Q: What does ML-r2SCAN+rVV10 give for Pmmn Cu3Sn(001) on P-6m2 TaN(11-20) (remark: this method failed a lab check)?
A: The work of separation per unit area is 2.71 J/m².